- glassy In₀.₃₅Zn₀.₃₆Si₀.₂₉O₁.₄₇: ML-r²SCAN+rVV10 (remark: a learned potential made the glass) ΔEf -2.1 eV atom⁻¹
- CsKPbO₃ in Cmcm: ML-r²SCAN and HSE06 high-frequency dielectric constant 3.3
- Cu₃POSe₃ in Cm: ML-r2SCAN meta-GGA (remark: without LO-TO splitting) highest-frequency Γ mode without LO–TO splitting 1006 cm^-1
- Al₂Si₂O₇ in P2₁/c, temperature: 300: ML-r2SCAN meta-GGA mean κ_lat at 300 K with no phonon–isotope scattering (r2SCAN phonon BTE) 19 W/m-K
- KAl₂TaO₆ in I4₁/a: ML-HSE06 hybrid DFT (remark: without LO-TO splitting) highest-frequency Γ mode without LO–TO splitting 995 cm^-1
- TlCuSc₂S₄ in P2/m: ML-r²SCAN+rVV10 G 35 GPa
- melt-quenched amorphous Ir₀.₅₆B₀.₃₇Bi₀.₀₇: ML-r2SCAN meta-GGA (remark: a learned potential made the glass) ΔEf -0.1 eV atom⁻¹
- SrCaSi in Pnma: ML-r2SCAN meta-GGA static dielectric constant 25
- Ti₆BeBr₁₂ in P1̄: ML-r²SCAN+U+rVV10 mh 14 m_e
- Li₂(BF₄)F in I4₁/amd: ML-r2SCAN meta-GGA electron band mass 0.7 m_e
- C₂H₄K₂N₂O₅ in P2₁/c: ML-r2SCAN meta-GGA ε∞ (r2SCAN) 2.4
- Tb₃Si₂S₈Se(110) surface in C2/c, from the bulk band edges: ML-r2SCAN meta-GGA (remark: 4f levels left out) ionization potential (IP) 6.2 eV
- SnSe monolayer supported on HfSiS: ML-r²SCAN+rVV10 with HSE06 band edges (remark: this method failed a lab check) electron barrier height 1.3 eV
- Sr2Ca9La5In3Ru3 in P4mm: ML-r2SCAN meta-GGA B0 29 GPa
- FrNa₂Tl₃F₆ in P3̄1m: ML-HSE06 hybrid DFT predicted band-gap energy 4.1 eV
- glassy tantalum silicon oxynitride (Si/(Ta+Si) = 0.46, N/(N+O) = 0.4): an ML model of a learned potential specific mass 5.6 g/cc
- LiYHf2N4 in P-43m: ML-r2SCAN meta-GGA mh 0.7 m_e
- InMo₃Re₃Te₆Se₂ in R3: ML-HSE06 hybrid DFT predicted band-gap energy 1.1 eV
- Nb in Im-3m, dilute Ta solute: ML-r2SCAN meta-GGA solution energy relative to the elemental solute 0.0 eV
- La2GaSi3 in Imm2: ML-r2SCAN meta-GGA G 47 GPa
- tetragonal TiAl₃(112)/cubic Cr(110) interface: ML-r²SCAN+rVV10 (remark: this method failed a lab check) work per unit area to separate the interface into two free surfaces 4.3 J m-2
- AuRh₄Al₃(114) surface in I4/mmm: an ML model of the study of adsorption in HSE06+D4 (starting from r²SCAN's structures) energy change on hydrogen adsorption using the HSE06 hybrid functional with Grimme's D4 dispersion -0.8 eV
- LuCrGa₅O₁₂ in P3̄1m, temperature: 300: ML-r2SCAN meta-GGA mean κ_lat at 300 K with no phonon–isotope scattering (r2SCAN phonon BTE) 4 W/m-K
- gold in Fm3̄m, dilute C solute: ML-r2SCAN meta-GGA solution energy relative to the elemental solute 3.5 eV